Values estimated by a neural network for materials that may not exist (not first-principles results).

[ML-r²SCAN+U] Fe3ZrMgF15(101) surface [C2, No. 5]: ionization energy = 9.34 eV
[ML-r²SCAN+rVV10] amorphous Zn62Ga33In5 oxide (remark: a learned potential made the glass): formation energy = -1.72 eV/atom
[ML-r²SCAN with HSE06 band edges] ZrRh3 on CdS(0001) (remark: this method failed a lab check): electron barrier = -0.17 eV
[ML-r²SCAN+rVV10] calcium molybdate (001) (I4_1/a) covered by tungsten ditelluride (001) (Pmn2_1) (remark: this method failed a lab check): work of separation = 0.29 J/m²
[ML-r2SCAN meta-GGA] NiBa2Si2O7 [P-42_1m, No. 113], T = 300 K: isotopically pure lattice thermal conductivity = 2.71 W/(m K)
[ML-r2SCAN meta-GGA] Zn3Nb3C(331) surface [Fd-3m, No. 227]: adsorption energy of HCOO by r2SCAN = -3.66 eV
[an ML model of a dielectric-dependent hybrid + spin-orbit coupling] PbZrO3/LaAl0.75Y0.25O3 on PrScO3(001) (remark: this method failed a lab check): hole barrier from the first layer into the second = 0.82 eV
[ML-r2SCAN meta-GGA] Sn16Cd7Be8MgP32(100) surface [I-4, No. 82]: surface energy = 0.84 J/m²
[ML-r²SCAN+rVV10] hafnium oxide (110) (Fm-3m) covered by Mo2GaC (0001) (P6_3/mmc) (remark: this method failed a lab check): work of separation = 2.21 J/m²
[ML-r2SCAN meta-GGA] CdAg4Ge2S7 [Cc, No. 9], temperature: 300: mean lattice thermal conductivity with one isotope of each element at 300 K by the Boltzmann equation in r2SCAN = 0.33 W/(m K)
[ML-r²SCAN+rVV10] amorphous Si–Mg–B–O (26.6 at.% Si, 6.5 at.% Mg, 2.9 at.% B and 64 at.% O) (remark: a learned potential made the glass): density = 2.34 g/cm³
[ML-r²SCAN+rVV10] R3c BiAlO3(11-20) on R-3 La4Ti3O12(0001) (remark: this method failed a lab check): work of separation = 1.50 J/m²
[ML-r²SCAN+rVV10 with HSE06 band edges] potassium chloride (100) (Fm-3m) contacted by gold (111) (Fm-3m) (remark: this method failed a lab check): electron barrier = 3.66 eV
[an ML model of a learned potential] amorphous SiScLaOxNy (Si:Sc:La = 50:36:14, O:N = 81:19): density = 3.66 g/cm³
[an ML model of the study of adsorption in HSE06 (starting from r²SCAN's structures)] Au2Cu4Ca(312) surface [I4/mcm, No. 140]: adsorption energy of H by HSE06 = -0.38 eV
[ML-r²SCAN+rVV10 with HSE06 band edges] Fd-3m LiGa(111) on Pm-3m Sr3BiN(100) (remark: this method failed a lab check): electron barrier = 0.44 eV
[ML-r²SCAN+U+rVV10] WHfO2F6 [Pca2_1, No. 29]: bulk modulus = 40.6 GPa
[ML-r2SCAN meta-GGA] TcThSi(10-10) surface [P-62m, No. 189]: work function = 2.98 eV
[an ML model of a dielectric-dependent hybrid + spin-orbit coupling] lanthanum gallate/lead titanate heterojunction on a (001) KTaO3 substrate (remark: this method failed a lab check): hole barrier from the first layer into the second = -1.14 eV
[ML-r2SCAN meta-GGA] GaRh5Y2B2 [P4/mbm, No. 127]: plasma frequency = 2.91 eV
[ML-r²SCAN+D3] amorphous Si7As4Te65Se24 (remark: a learned potential made the glass): estimated gap without tail states = 1.06 eV
[ML-HSE06 hybrid DFT] Fe2RaSb2 [I4/mmm, No. 139]: estimated band gap = 0.36 eV
[ML-r²SCAN+rVV10] amorphous Bi16Pb84 (remark: a learned potential made the glass): Young's modulus = 28.4 GPa
[ML-HSE06 hybrid DFT] Rh4MgS4O4 [I-4m2, No. 119]: estimated band gap = 0.00 eV
[ML-r²SCAN+rVV10] AlCd2CuSe4 [P-1, No. 2]: mean lattice thermal conductivity with one isotope of each element at 300 K by the Boltzmann equation in r2SCAN = 2.31 W/(m K)
[ML-r²SCAN+rVV10 with HSE06 band edges] magnesium metavanadate (001) (C2/m) with a boron phosphide (110) (F-43m) overlayer: valence offset (film less substrate) = 2.67 eV
[ML-r²SCAN+rVV10 with HSE06 band edges] barium oxide (110) (rock salt type) covered by zinc (0001): electron barrier = 0.63 eV
[ML-r2SCAN meta-GGA] Sn3U5Ge(203) surface [Pm, No. 6]: work function = 3.63 eV
[ML-r²SCAN+rVV10] Si3AsP2 [C2/m], at 300 K: isotopically pure lattice thermal conductivity = 35 W/(m K)
[ML-r2SCAN meta-GGA] Cu2IrBa [R-3m, No. 166], (Ir_Cu + Cu_Ir) defect complex, charge: 0: energy to exchange two nearby atoms = 0.81 eV
[ML-DFT (PBEsol)] Mg4Be16Rh3Ru [Pm-3n, No. 223]: phonon-limited resistivity at 300 K = 21.2 μΩ cm
[ML-HSE06 hybrid DFT] MoS2 (moly disulfide) [R3m, No. 160], N-for-S substitution (N_{S}) (remark: further charges may be stable): transition level above valence band (0/-1) = 0.12 eV